Calculated results with some random noise added

GaSb (gallium antimonide) (space group F-43m, cubic), diffusion of interstitial N, zinc-blende, charge state 0, unpaired electrons: 1 | approximate r2SCAN (remark: The search reached its limit of time before it had tried every likely hop, so a lower path is likelier than usual; The final single points moved r2SCAN's barrier by +0.23 eV, so it depends on the k-points, or on which electronic state a run finds) | 3D migration barrier 0.15 eV
SnO (space group P4/nmm), Ge migration by the interstitial mechanism, tetragonal, charge +2 | approximate HSE06 | migration barrier in the (0 0 1) plane 0.71 eV
GeO2 (germanium oxide) (space group P3_121, trigonal), diffusion of interstitial Ca, α-quartz, charge state +2 | approximate r2SCAN | [0 0 1] migration barrier 0.06 eV
InGaZnO4 (space group P2/m), Ag migration by the interstitial mechanism, ordered crystalline, charge +2, unpaired electrons: 1 | approximate HSE06 (remark: In r2SCAN a form with the displaced host atom further from the guest, or the host further rearranged, lies up to 0.2 eV below the lowest compact form) | [0 1 0] migration barrier 1.39 eV